Nb₁₅C₈Sb in Cm, neutral vacancy on the Nb sublattice, niobium chemical potential at its upper limit by ML-r2SCAN meta-GGA => formation energy 2.92 eV
YIr/Cd₂SeTe(001) interface by ML-r2SCAN with HSE06 band edges (remark: this method failed a lab check) => electron barrier -0.23 eV